TiInO3 (P-31m) / ML-r2SCAN+U / hole mass: 0.9 m_e
Cr8TiSn7As8O48 (C2) / ML-r2SCAN+U / hole mass: 10 m_e
Cd11Cr2Be22GeO36 (P42/mmc) / ML-r2SCAN+U / hole mass: 9 m_e
GaZn3BiO6 (R3m) / ML-DFT (r2SCAN) / hole mass: 1.8 m_e